Estimates for ideal, clean interfaces

Formula & Functional & Remark & Ideal work of separation (W$_{sep}$) [J/m²] \\
\hline
interface between Pd(001) and BeO(11$\bar{2}$0) & ML-estimated r2SCAN+rVV10 & this method failed a lab check: a work of adhesion's change between two substrates & 0.87 \\